{"compound": "amorphous Nb0.6Ga0.4O2.1 on Si3Ge", "method": "ML-r²SCAN with hybrid band edges", "remark": "a learned potential made the glass; this method failed a lab check", "ΔEc (Nb0.6Ga0.4O2.1 relative to Si3Ge) [eV]": 0.6}
{"compound": "LiNbO3", "space_group": "C2/m, #12", "method": "ML-r2SCAN meta-GGA", "formation energy per atom [eV atom⁻¹]": -2.8}
{"compound": "Cs2W2O7", "space_group": "Cmce", "system": "at 300 K", "method": "ML-r²SCAN+U+rVV10", "κL (isotopically pure) [W/m·K]": 0.9}
{"compound": "BaMg3Ag", "space_group": "P2_1/m, #11", "method": "ML-r2SCAN meta-GGA", "estimated Eg [eV]": 0.0}
{"compound": "glassy Hf11.3Zr9.4Nb8.7Al2.9O67.6", "method": "ML-r²SCAN with HSE06's shift", "remark": "a learned potential made the glass; this method failed a lab check", "estimated Tauc gap [eV]": 4.4}
{"compound": "K3YSb2Se6", "space_group": "C2/m", "system": "at 300 K", "method": "ML-r²SCAN+rVV10", "κL (isotopically pure) [W/m·K]": 1.2}
{"compound": "K3SrAm2O6", "space_group": "C2/m, #12", "system": "neutral O vacancy, O-rich", "method": "ML-r2SCAN meta-GGA", "defect formation enthalpy ΔHf [eV]": 5.0}
{"compound": "C20H18Ga2N2O12", "space_group": "P-1, #2", "method": "ML-r²SCAN+rVV10", "electron effective mass [m₀]": 10}